Rough figures, taken from calculations and perturbed at random

When the 1NN complex of one B atom in place of a host Si atom with Cl on the C sublattice in 4H-SiC is calculated with approximate HSE06, the binding energy (positive if they attract) (B_Si(-1) + Cl_C(+1) → B_Si–Cl_C(0)) is 2.21 eV.
When Ga on Al's site next to interstitial Cu in α-Al2O3 is calculated with approximate HSE06, the binding energy (positive if they attract) (Ga_Al(0) + Cu_i(+3) → Ga_Al–Cu_i(+3)) is -0.19 eV.